Formula & Symmetry & Functional & Result \\
\hline
Sc$_4$Cu$_3$ & P6/mmm & ML-r2SCAN & interband contribution to ε$_2$ at 0.5 eV 78 \\
Cs$_2$FeCl$_4$ & P4/mmm & ML-r²SCAN+rVV10 and r²SCAN & band center of the strongest IR absorption 260 1/cm \\
Au2Nb5 & C2/c & ML-r2SCAN & interband contribution to ε$_2$ at 0.75 eV 83 \\
La$_{12}$MgSi$_5$ & Immm & ML-r2SCAN & atomic volume 32 Å^3/atom \\